Estimates, from a fitted model

# ML-estimated band gap E_g [eV]; ML-estimated compression modulus [GPa]; ML-estimated elastic modulus [GPa]; ML-estimated formation enthalpy [eV/atom]
RbBiGe<sub>2</sub>S<sub>6</sub> 2.1 23.5 35.3 -0.62
Li<sub>2</sub>CaYb<sub>2</sub>I<sub>4</sub>Cl<sub>6</sub> 3.3 19.7 25.0 -2.09
Sr<sub>1.95</sub>Ca<sub>0.05</sub>GaNbO<sub>6</sub> 3.8 160 183 -3.04
TiZn2WO7 3.4 107 124 -2.33
Li<sub>2.55</sub>Rb<sub>0.45</sub>VO<sub>4</sub> 3.7 51 69 -2.48
K<sub>3</sub>La<sub>6</sub>Nb<sub>3</sub>H<sub>2</sub>O<sub>19</sub> 4.3 74 96 -3.10
Cs<sub>2</sub>GeAs<sub>2</sub> (Ibam) 1.3 16.7 20.5 -0.51
RbAg<sub>5</sub>(AsS<sub>4</sub>)<sub>2</sub> 2.0 39.2 33.8 -0.30